Values estimated by a neural network for possibly hypothetical materials (not calculations)

crystal	symmetry	method	density [g/cm^3]
Ca₂GeMn₂As₂O₂	#139	ML-r2SCAN	4.81